Properties predicted by machine learning for possibly hypothetical materials.

Calculations on monoclinic In4SeI3 (Pm) with ML-HSE06 yield a predicted electronic band gap of 0.0 eV.
With ML-HSE06+D3, we obtain for trigonal MoB3As5 (P31) a predicted electronic band gap of 0.9 eV.
Calculations on orthorhombic Sr2CaRhO6 (Pmm2) with ML-HSE06 yield a predicted electronic band gap of 1.4 eV.
With ML-HSE06, we obtain for Tl2In2P2S2O7 (R3) a predicted electronic band gap of 3.7 eV.
Calculations on triclinic C17H13F3O2S (P-1) with ML-HSE06 yield a predicted electronic band gap of 4.0 eV.
With ML-HSE06, we obtain for triclinic (C12H14N2)Br2 (P-1) a predicted electronic band gap of 3.6 eV.
Calculations on tetragonal ordered K0.5Na0.5Se (P-421m) with ML-HSE06 yield a predicted electronic band gap of 2.0 eV.
Calculations on tetragonal Ba2O(O2) (I41/amd) with ML-HSE06 yield a predicted electronic band gap of 3.4 eV.
With ML-HSE06, we obtain for C8H17B10NO (P21) a predicted electronic band gap of 5.0 eV.
Calculations on tetragonal Ca7Hf6MgN9 (I4/mmm) with ML-HSE06 yield a predicted electronic band gap of 0.0 eV.
With ML-HSE06, we obtain for orthorhombic CuFe2Se3 (Pnma) a predicted electronic band gap of 1.5 eV.
Calculations on trigonal Cs3KNa2As2 (P3m1) with ML-DD-RSH-CAM with spin-orbit coupling yield a predicted electronic band gap of 1.2 eV.
Calculations on orthorhombic Zr3O3Sb2 (Immm) with ML-HSE06 yield a predicted electronic band gap of 0.0 eV.
With ML-HSE06, we obtain for triclinic C11H14ClNO (P-1) a predicted electronic band gap of 4.2 eV.
With ML-HSE06, we obtain for trigonal LiF3 (P3221) a predicted electronic band gap of 4.7 eV.
With ML-HSE06, we obtain for CaLaCuSe2S (Cmcm) a predicted electronic band gap of 2.0 eV.
Calculations on monoclinic ZrI2 (P21/m) with ML-HSE06 yield a predicted electronic band gap of 0.5 eV.
Calculations on orthorhombic Rb3Bi5Cu2S10 (Pnnm) with ML-DD-RSH-CAM with spin-orbit coupling yield a predicted electronic band gap of 1.5 eV.
With ML-HSE06, we obtain for RhAsS3 (Pnma) a predicted electronic band gap of 0.9 eV.
Calculations on monoclinic Ag6Mg3As4S16 (Pc) with ML-HSE06 yield a predicted electronic band gap of 2.5 eV.
With ML-HSE06, we obtain for cubic Y2Pa2O7 (Fd-3m) a predicted electronic band gap of 0.5 eV.
Calculations on rhombohedral MgIn10Se8S8 (R-3m) with ML-DD-RSH-CAM with spin-orbit coupling yield a predicted electronic band gap of 1.2 eV.
Calculations on rhombohedral KSr3(CO3)4 (R32) with ML-HSE06 yield a predicted electronic band gap of 0.0 eV.
Calculations on K6Cr2SbP3O16 (I-4) with ML-HSE06 yield a predicted electronic band gap of 3.4 eV.
With ML-HSE06, we obtain for Tl16Hg7MoGa16 (Ibam) a predicted electronic band gap of 0.0 eV.
Calculations on TiMnFe4Si2 (I41/amd) with ML-G0W0 from HSE06 with spin-orbit coupling yield a predicted electronic band gap of 0.8 eV.
Calculations on orthorhombic Sn13Se3 (Pmma) with ML-HSE06 yield a predicted electronic band gap of 0.0 eV.
With ML-DD-r2SCANH with spin-orbit coupling, we obtain for ScIn17Al6O36 (P1) a predicted electronic band gap of 4.4 eV.
Calculations on SnGeS2F4 (P-1) with ML-HSE06 yield a predicted electronic band gap of 2.9 eV.
Calculations on monoclinic Zr3Se7 (C2/m) with ML-HSE06 yield a predicted electronic band gap of 0.9 eV.
Calculations on tetragonal NaTcO4 (I41/a) with ML-DD-r2SCANH with spin-orbit coupling yield a predicted electronic band gap of 5.8 eV.
With ML-G0W0 with spin-orbit coupling, we obtain for triclinic C10H12I2N2 (P-1) a predicted electronic band gap of 4.2 eV.